Ni6Au3Sb [P21/m] | ML-r²SCAN | predicted bandgap 0.00 eV
amorphous HoN on monolayer MoS2 | ML-r2SCAN with hybrid band edges (remark: a learned potential made the glass; this method failed a lab check; 4f levels left out) | conduction band offset (insulator minus the semiconductor) 1.48 eV
MoO2(100)/Pt(001) interface | ML-r2SCAN+rVV10 (remark: this method failed a lab check) | work of interfacial separation per unit area 1.90 J/m2
Ga7IrTiO8 [F-43m] | ML-r²SCAN | predicted bandgap 1.78 eV